compound, symmetry, case, functional, result
YTa6Ge, Pmmn, -, ML-r2SCAN, magnetic moment per atom 0.00 μB/atom
La7Ni8SbIr, I4/mmm, -, ML-r²SCAN+rVV10, R(550 nm) 52 %
Zn2ScTaO6, R3, at 300 K, ML-r2SCAN, lattice thermal diffusivity 1.1 mm²/s
Mg5Rh4Y9, No. 123, -, ML-r2SCAN, D(EF) 0.7 per eV per atom